| crystal | symmetry | functional | static dielectric constant κ |
|---|---|---|---|
| orthorhombic In3BO3N2 | Pnma, orthorhombic | ML-r2SCAN | 12.7 |
| orthorhombic GaYO2Te | Cmc2_1, orthorhombic | ML-r2SCAN | 13.7 |